Estimates, from a fitted model

# ML-estimated Debye temperature [kelvin]; ML-estimated bulk modulus [GPa]
Pr26Mg9Pd8 is 164 43
KNa3Sb4F24 is 218 15
B1.29Mo5P1.71 is 481 280
Mg2Zr4O is 330 100
Zr2Ni0.55Fe0.45 is 231 100
LaIrAl4Gd2 is 277 80
Cr2GaO (space group P63/mmc, No. 194) is 427 140
Re0.9Mo0.1 is 381 350